Surrogate-model predictions

{"compound": "baddeleyite-type HfO2", "system": "Ag substituting for Hf and N occupying one O site side by side", "method": "estimated HSE06", "complex binding energy, Ag_Hf(0) + N_O(+4) → Ag_Hf–N_O(+4) [eV]": 2.88}
{"compound": "3C-SiC", "system": "C_Si substitution next to a F_C substitution", "method": "ML-HSE06", "binding energy for E_F pinned at the valence band's top [eV]": 1.64}